Surrogate-model predictions (not first-principles results)

According to an ML model of a dielectric-dependent hybrid with spin–orbit coupling, the interface of CaHfO3 with SrSnO3, strained to Ba0.5Sr0.5Zr0.25Ti0.75O3 (001) (remark: this method failed a lab check) has a valence band offset ΔEv (positive if lower in SrSnO3) of 0.3 eV.
According to ML-r2SCAN+rVV10 with HSE06 band edges, the As(01-12)–single-layer GaTe interface (remark: this method failed a lab check) has an electron Schottky barrier of 0.8 eV.
At the ML-HSE06 hybrid DFT level, RbPrMgPo3 (space group Cmcm) (remark: 4f levels left out) shows an estimated energy gap of 1.8 eV.
At the ML-r2SCAN meta-GGA level, the (001) surface of VH2F3 (space group C2/c) shows a valence band maximum below the vacuum level of 5.0 eV.